Estimates, from a fitted model

Columns: ML-estimated ε_∞; ML-estimated fundamental band gap [eV]
RbSm3S5 | 5.4 2.4
SmB5Be2O11 (Pna21) | 2.77 7.0
BeAs2 | 10.1 1.2
CsTbGeS4 | 4.73 3.2
CsO1.683N0.187 (I4/mmm, no. 139) | 2.60 3.2
K0.4Rb0.6BiS2 | 7.7 1.3
Cs3NaICl3 | 2.64 6.5
KCrTe2 | 8.8 0.8
Eu2Mg2Cd4Se9 | 7.0 1.9
PAgS2 | 6.7 2.5
K3InAsP | 6.2 1.1
Pb0.88Sn0.12Te | 34.2 0.19